Estimated by a model fitted to DFT

crystal & functional & interface separation energy [J/m^2] \\
\hline
Cu$_{3}$Au(111) (Pm$\bar{3}$m) on top of Pt$_{2}$B(10$\bar{1}$0) (P6$_{3}$/mmc) & surrogate r2SCAN+rVV10 & 2.88 \\
Fm-3m GeTe(100) on I-4 ZnIn2Te4(100) & surrogate r2SCAN+rVV10 & 0.28 \\
TiAl$_{3}$(101) (I4/mmm) on top of FeNi$_{3}$(111) (Pm$\bar{3}$m) & surrogate r2SCAN+rVV10 & 3.86 \\
R-3m NaScO2(10-14) on Fm-3m NaCl(110) & surrogate r2SCAN+rVV10 & 0.44 \\